Machine-learning estimates, not calculations

ML-estimated r²SCAN+rVV10 predicts that V₃Sb(100) on an α-W(100) substrate has a work of separation of 5.5 J/m^2.
ML-estimated r²SCAN+rVV10 gives C2/m Sb2AsS2(20-1) on Pnma La2TiO5(100) a work of separation of 0.8 J/m^2.
ML-estimated r²SCAN+rVV10 gives Fm-3m ZrC(100) on I4/m Zr5Te4(110) a work of separation of 1.2 J/m^2.
ML-estimated r²SCAN+rVV10 predicts that Hf₃AlN(001) on a CoSi₂(111) substrate has a work of separation of 3.2 J/m^2.
ML-estimated r²SCAN+rVV10 predicts that SiS₂(010) on a RbAu(100) substrate has a work of separation of 0.3 J/m^2.
ML-estimated r²SCAN+rVV10 predicts that PdCu₃(110) on a Sc₄C₃(110) substrate (remark: this method failed a lab check: work of separation) has a work of separation of 3.3 J/m^2.
ML-estimated r²SCAN+rVV10 gives the Ca-terminated orthorhombic perovskite-type CaSnO₃(010)/CuAu(101) interface (remark: this method failed a lab check: a work of adhesion's change between two substrates) a work of separation of 0.9 J/m^2.
ML-estimated r²SCAN+rVV10 gives TiC(100) on a V₂GaC(0001) substrate a work of separation of 4.5 J/m^2.
ML-estimated r²SCAN+rVV10 gives the FeSi-type CoSi(110)/Ni(001) interface (remark: this method has passed no lab check, and failed one on pairs that react) a work of separation of 4.2 J/m^2.
ML-estimated r²SCAN+rVV10 gives BiTi₈O₇(010) on a Mg₂NF(101) substrate (remark: this method failed a lab check: work of separation) a work of separation of 0.9 J/m^2.
ML-estimated r²SCAN+rVV10 gives TaMoN(001) on a NaMgF₃(101) substrate (remark: this method failed a lab check: work of separation) a work of separation of 0.8 J/m^2.
ML-estimated r²SCAN+rVV10 gives Ga(100) on a Pd(110) substrate a work of separation of 4.3 J/m^2.